Output of a DFT surrogate for materials that may not exist (not first-principles results)

We ran ML-DFT (r2SCAN) on crystalline Ta3Ni on amorphous Al2O3 (remark: a learned potential made the glass; this method failed a lab check) and found that its effective work function is 4.01 eV.
We ran ML-DFT (r2SCAN) on the CaSi–AlSb (001) interface and found that its interface energy is -0.16 J/m².
When Pt3Te [R-3, #148] is calculated with ML-DFT (r2SCAN), the phonon-limited resistivity at 300 K is 44.3 μΩ cm.
When In4Au3La [P4/mmm, #123] is calculated with ML-r2SCAN+rVV10, the bulk modulus is 87 GPa.
We ran ML-DFT (r2SCAN) on a neutral Pd vacancy in Hf3Pd4In [P4/mmm] (Pd-rich) and found that its defect formation energy is 1.89 eV.
When Cu3Au(111) on YF3(001) (β-YF3 structure) is calculated with ML-r2SCAN+rVV10 with HSE06 band edges, the electron barrier is 4.62 eV.
We ran ML-r2SCAN+rVV10 with HSE06 band edges on substitutional aluminum on the tin site in SnCdCu2TeSe3 [Cm, #8] (remark: further charges may be stable) and found that its transition level above valence band (0/-1) is 0.03 eV.
We ran ML-r2SCAN+rVV10 on 1L PtSe2 supported on ZrTe2 and found that its unrelaxed work of separation is 0.26 J/m².
We ran ML-r2SCAN+U on TiV3P6O24 [R3, #146] and found that its bulk modulus is 65 GPa.
We ran ML-r2SCAN with HSE06's shift on Te39Se35Ge26 glass (remark: a learned potential made the glass; this method failed a lab check) and found that its estimated Tauc gap is 0.92 eV.
When WKTeO6 [P-31c, #163] is calculated with ML-DFT (r2SCAN), the phonon-limited resistivity at 300 K is 82 μΩ cm.
When the SrZrO3/SrSn0.75Zr0.25O3 heterojunction on BaSnO3(001) is calculated with an ML model of a dielectric-dependent hybrid + spin-orbit coupling (remark: this method failed a lab check), the hole barrier from the first layer into the second is 0.06 eV.
We ran ML-r2SCAN+rVV10 on S75Si19As6 glass (remark: a learned potential made the glass) and found that its formation energy is -0.36 eV/atom.
When the CoY3La(1 1 -2) surface [C2/m, #12] is calculated with ML-RPBE, the adsorption energy of OH by RPBE is -2.26 eV.
When Si0.125Ge0.875/Al0.375Ga0.625As0.1875Sb0.8125 on GaSb(001) is calculated with ML-HSE06 + spin-orbit coupling (remark: this method failed a lab check), the hole barrier from the first layer into the second is 0.39 eV.
When Ga2O3-Bi2O3 glass (molar ratio 97:3) is calculated with ML-r2SCAN+rVV10 (remark: a learned potential made the glass), the density is 5.36 g/cm³.
When P6/mmm LaGa2(0001) on I41/amd TiO2(101) is calculated with ML-r2SCAN+rVV10 with HSE06 band edges (remark: this method failed a lab check), the electron barrier is 0.00 eV.
We ran ML-hybrid DFT (HSE06) on Ni2Co2Tl2P2O11 [P-4, #81] and found that its electronic permittivity is 3.49.
When Ir3CoSc2Si4 [P-4m2, #115] is calculated with ML-DFT (r2SCAN), the bulk modulus is 190 GPa.
When interstitial germanium (Ge_i) diffusion in cobalt monogermanide [P63/mmc, #194] (path: the easiest) is calculated with ML-r2SCAN on a learned potential's paths, the migration barrier is 0.63 eV.
We ran ML-r2SCAN+rVV10 on the (110) surface of Ba4GeP4 [P-43n] and found that its surface energy is 0.77 J/m2.
When the NiAl (110) [Pm-3m]/Lu2O3 (110) [Ia-3] interface is calculated with ML-r2SCAN+rVV10 with HSE06 band edges (remark: this method failed a lab check), the electron barrier is 1.92 eV.
When Cs2LiTbO3 [R3] is calculated with ML-DFT (r2SCAN), the bulk modulus is 36.8 GPa.
We ran ML-r2SCAN+rVV10 with HSE06 band edges on a vacant thorium site in W6ThSe6S2 [R-3, #148] (in the growth that favours it most) (remark: further charges may be stable) and found that its formation energy with Fermi level in mid gap is 0.99 eV.
When the crystalline Ca–amorphous Al2O3 interface is calculated with ML-DFT (r2SCAN) (remark: a learned potential made the glass; this method failed a lab check), the effective work function is 3.17 eV.
We ran ML-HSE06, on the structure from r2SCAN on In6MoO12 [R-3] and found that its electronic permittivity is 4.86.
When BaCuCr2O8 [P-1] is calculated with ML-DFT (r2SCAN), the estimated band gap is 1.07 eV.
When WO3–La2O3 glass (83.7 mol% WO3, 16.3 mol% La2O3) is calculated with ML-r2SCAN+rVV10 (remark: a learned potential made the glass), the formation energy is -2.64 eV/atom.
When Te89Ge11 glass is calculated with ML-r2SCAN+D3 (remark: a learned potential made the glass), the formation energy is 0.10 eV/atom.
We ran ML-DFT (r2SCAN) on Ba2MnP2O8 [P21/c, #14] and found that its mean lattice thermal conductivity with one isotope of each element at 300 K by the Boltzmann equation in r2SCAN is 1.31 W/(m K).
When Hf3GeMoO11 [C2/c, #15] is calculated with ML-DFT (r2SCAN), the estimated band gap is 2.53 eV.
We ran an ML model of the study of adsorption in HSE06+D4 (starting from r2SCAN's structures) on the IrSnPaMgSbO8(1 1 0) surface [P212121, #19] and found that its adsorption energy of F by HSE06+D4 is -0.97 eV.